Formula & Method & Remark & Schottky barrier height for electrons [eV] \\
\hline
indium (001) contact to 1L WSSe (Se side down) & ML-r2SCAN+rVV10 with HSE06 band edges & this method failed a lab check & 0.84 \\
ruthenium (10$\bar{1}$1) contact to 1L h-BN & ML-r2SCAN+rVV10 with HSE06 band edges & this method failed a lab check & 2.41 \\
copper (100) contact to 1L bismuth oxychloride & ML-r2SCAN+rVV10 with HSE06 band edges & this method failed a lab check & -0.37 \\
nickel (100) contact to 1L hafnium disulfide & ML-r2SCAN+rVV10 with HSE06 band edges & this method failed a lab check & 0.43 \\
iron (110) contact to 1L WSSe (Se side down) & ML-r2SCAN+rVV10 with HSE06 band edges & this method failed a lab check & 0.94 \\
HfSiS contact to 1L gallium(II) sulfide & ML-r2SCAN+rVV10 with HSE06 band edges & this method failed a lab check & 1.19 \\
palladium (110) contact to 1L bismuth selenide & ML-r2SCAN+rVV10 with HSE06 band edges & this method failed a lab check & -0.43 \\
iron (110) contact to 1L zirconium diselenide & ML-r2SCAN+rVV10 with HSE06 band edges & this method failed a lab check & 0.31 \\
lead (111) contact to 1L hafnium disulfide & ML-r2SCAN+rVV10 with HSE06 band edges & this method failed a lab check & 0.25 \\
purple plague (111) contact to 1L MoSSe (S side down) & ML-r2SCAN+rVV10 with HSE06 band edges & this method failed a lab check & 0.38 \\
nickel monoaluminide (110) contact to 1L α-In$_2$Se$_3$ (tetrahedral indium down) & ML-r2SCAN+rVV10 with HSE06 band edges & this method failed a lab check & 0.56 \\
silver (110) contact to 1L tin disulfide & ML-r2SCAN+rVV10 with HSE06 band edges & this method failed a lab check & 0.14 \\